Estimates, from a fitted model

Bear in mind that Cs8SiS6 has an ML-estimated band-gap energy of 2.6 electron volts.
Bear in mind that CsNa3In2Te5 has an ML-estimated band-gap energy of 1.8 electron volts.
Bear in mind that In0.96Ho0.04Ag1.75Sb5.75Se11 has an ML-estimated band-gap energy of 0.79 electron volts.
Bear in mind that GdAg5O4 has an ML-estimated band-gap energy of 1.0 electron volts.
Bear in mind that ordered RbIn0.5Ga0.5Te2 has an ML-estimated band-gap energy of 1.3 electron volts.
Bear in mind that ZnBa2TeO6 has an ML-estimated band-gap energy of 3.8 electron volts.
Bear in mind that SnS1.9O0.1 has an ML-estimated band-gap energy of 2.6 electron volts.
Bear in mind that NaGeAsS4 has an ML-estimated band-gap energy of 2.3 electron volts.